Q: What does ML-r2SCAN give for La$_{2}$Pd$_{4}$AgAl$_{3}$ (No. 115)?
A: The Drude plasma frequency is 4.2 eV.